ML-r²SCAN+rVV10 with HSE06 band edges gives 1L-PtS2 in contact with ZrSiSe (remark: this method failed a lab check) a Schottky barrier Φ_n of 0.8 eV.
ML-r²SCAN+rVV10 with HSE06 band edges gives 1L-α-In2Se3 (tetrahedral In down) in contact with Zn (0001) (remark: this method failed a lab check) a Schottky barrier Φ_n of 0.2 eV.
ML-r²SCAN+rVV10 with HSE06 band edges predicts that 1L-HfSe2 in contact with Ir (111) (remark: this method failed a lab check) has a Schottky barrier Φ_n of 0.4 eV.
ML-r²SCAN+rVV10 with HSE06 band edges predicts that 1L-SnS in contact with As (01-12) (remark: this method failed a lab check) has a Schottky barrier Φ_n of 1.2 eV.
ML-r²SCAN+rVV10 with HSE06 band edges gives 1L-PdSe2 in contact with Rh (111) (remark: this method failed a lab check) a Schottky barrier Φ_n of 1.0 eV.
ML-r²SCAN+rVV10 with HSE06 band edges predicts that monolayer MoSe2 on Rh(111) (remark: this method failed a lab check) has a Schottky barrier Φ_n of 0.9 eV.
ML-r²SCAN+rVV10 with HSE06 band edges gives 1L-GeSe in contact with CoSi2 (111) (remark: this method failed a lab check) a Schottky barrier Φ_n of 1.2 eV.
ML-r²SCAN+rVV10 with HSE06 band edges predicts that monolayer MoSe2 on Ti(0001) (remark: this method failed a lab check) has a Schottky barrier Φ_n of 0.8 eV.
ML-r²SCAN+rVV10 with HSE06 band edges gives 1L-MoTe2 in contact with 1T-TaSe2 (remark: this method failed a lab check) a Schottky barrier Φ_n of 1.1 eV.
ML-r²SCAN+rVV10 with HSE06 band edges predicts that 1L-BiOBr in contact with CuZn (110) (remark: this method failed a lab check) has a Schottky barrier Φ_n of -0.2 eV.
ML-r²SCAN+rVV10 with HSE06 band edges predicts that 1L-PdSe2 in contact with Pd (111) (remark: this method failed a lab check) has a Schottky barrier Φ_n of 1.0 eV.
ML-r²SCAN+rVV10 with HSE06 band edges predicts that 1L-TiS3 in contact with Ti2CCl2 (remark: this method failed a lab check) has a Schottky barrier Φ_n of 0.3 eV.
ML-r²SCAN+rVV10 with HSE06 band edges predicts that monolayer h-BN on Sn(101) (remark: this method failed a lab check) has a Schottky barrier Φ_n of 2.8 eV.
ML-r²SCAN+rVV10 with HSE06 band edges predicts that 1L-InSe in contact with PdBi2 (remark: this method failed a lab check) has a Schottky barrier Φ_n of 0.1 eV.
ML-r²SCAN+rVV10 with HSE06 band edges gives 1L-arsenene in contact with Cd (0001) (remark: this method failed a lab check) a Schottky barrier Φ_n of 0.5 eV.
ML-r²SCAN+rVV10 with HSE06 band edges predicts that 1L-SnSe2 in contact with Al (110) (remark: this method failed a lab check) has a Schottky barrier Φ_n of 0.4 eV.